Estimated by a model fitted to DFT

face-centered cubic Rh(111)/monoclinic YTaO4(010) junction by ML-r2SCAN+rVV10 (remark: this method failed a lab check: work of separation) => interfacial work of separation 1 J/m2